Estimates for ideal, clean interfaces

Formula  Method  Remark  Work of separation [J/m²]
rock salt-structured HfC(110)/Y(0001) interface  ML-estimated r2SCAN+rVV10  this method has passed no lab check, and failed one on pairs that react  4.22
BaTe2(101) covered by Ru(10-10)  ML-estimated r2SCAN+rVV10  this method failed a lab check: work of separation  2.46
Cmcm ZrSi2(021) on Immm Sr2PdO3(001)  ML-estimated r2SCAN+rVV10  this method failed a lab check: work of separation  1.27
orthorhombic perovskite-structured LaScO3(010)/Al(001) interface  ML-estimated r2SCAN+rVV10  this method failed a lab check: a work of adhesion's change between two substrates  1.65
Si3N4(0001) (α-silicon nitride type)/Mo(110) interface  ML-estimated r2SCAN+rVV10  this method failed its lab check  3.07
Sr3GaN3(0001) covered by LaCu2(0001)  ML-estimated r2SCAN+rVV10  this method failed a lab check: work of separation  1.76
ThP(100) covered by TaGe2(0001)  ML-estimated r2SCAN+rVV10  -  2.16
Re(0001) covered by Cu3Ge(001)  ML-estimated r2SCAN+rVV10  -  3.44